Machine-learning estimates.

Task: estimate the ML-HSE06 with spin–orbit coupling result for the interface of In0.25Al0.375Ga0.375N with In0.25Al0.75N on a (0001) Al0.0625Ga0.9375N substrate (remark: this method failed a lab check).
Answer: conduction band lineup (In0.25Al0.75N measured from In0.25Al0.375Ga0.375N) 0.34 eV